Estimates, from a fitted model

# ML-estimated band gap energy [eV]; ML-estimated formation enthalpy [eV atom⁻¹]; ML-estimated hardness [GPa]
Cs6 Sn2 Zn1 is 1.05, -0.26, 0.78
Cd1 Cl6 Cs2 K1 (Fm-3m) is 4.57, -1.95, 0.8
Ca3As2 (Ia-3) is 1.47, -1.27, 2.6
Al1 Ba1 Br1 O2 is 5.88, -3.15, 3.4
K1 Sm1 Te3 Zn1 is 1.71, -1.22, 1.4
Ga1 P1 S1 Zn1 is 2.65, -0.76, 5.5
Ca$_{0.2}$Mg$_{0.8}$SiO$_3$ is 7.90, -3.25, 9
As1 Ga1 Gd4 S9 is 2.42, -1.73, 3.5
Cd1 Na2 S6 Si2 is 3.26, -1.04, 2.0
Rb$_2$SnI$_{2.8}$Br$_{3.2}$ is 1.69, -1.21, 0.63
Ag2EuGeSe4 is 1.76, -0.79, 1.6
La5Co3.88Ba0.12O15 is 0.76, -2.59, 8.0
Cs1 Ge1 S3 Zr1 is 1.63, -1.38, 2.2
GdIn$_3$S$_{5.95}$O$_{0.05}$ is 1.18, -1.14, 2.7
N2 S1 Ti2 is 1.57, -1.60, 8
SnTe$_{0.99}$S$_{0.01}$ is 0.22, -0.31, 0.53
I9 K2 Na1 Ru1 Sc1 is 1.59, -1.16, 0.79
Tm4Mn3S9 is 2.28, -1.82, 3.1
NaPSe6 is 2.12, -0.34, 1.0
Mg3PN (Pm-3m) is 1.65, -0.90, 8
Sr$_3$Sc$_2$Ni$_{0.03}$Cu$_{1.97}$S$_2$O$_5$ is 3.07, -2.73, 4.6
As1 S3 Sn1 is 1.88, -0.36, 1.0
Li0.85Ag0.15NdSe2 is 2.09, -1.83, 2.7
Ga0.17Cu0.5Se3.83 is 1.34, -0.10, 1.1
RbNiI3 is 1.48, -0.86, 0.9
CsSr2Br5 is 6.00, -2.38, 0.39
Ce1 S3 Sc1 (Pnma) is 1.37, -2.33, 3.6
Cu$_2$P$_{1.8}$As$_{0.2}$O$_7$ (C2/c) is 3.00, -1.86, 6.5
SrCuIF is 3.48, -2.12, 1.9
Cd1 Ho2 O4 (Fd-3m) is 4.09, -3.18, 6.9
Al$_{0.98}$In$_{0.02}$AgS$_2$ is 3.23, -0.91, 2.3
LaZrSbO6 is 4.37, -3.02, 6.4